| Formula | Space group | Method | Electron-phonon resistivity at 300 K [uOhm cm] |
|---|---|---|---|
| V$_{15}$Co | Pm-3m | ML-DFT-PBEsol | 28.1 |
| SrAu$_2$Zn$_2$ | P4/nmm | ML-DFT-r2SCAN | 27.4 |
| CeCr$_3$Fe$_2$B$_4$ | I4/mmm | ML-DFT-PBEsol | 62 |
| ErCu4As2 | P4_2/mnm | ML-DFT-r2SCAN | 20.6 |
| ZrNi$_5$B$_2$ | P2$_1$/m | ML-DFT-PBEsol | 30.5 |
| MgPt$_3$Ta$_2$ | P6$_2$22 | ML-DFT-PBEsol | 72 |
| Pd$_2$Au$_4$Ga | I4/mmm | ML-DFT-r2SCAN | 6.6 |
| Ta$_6$CrRu | I4/mmm | ML-PBEsol+SOC | 11.3 |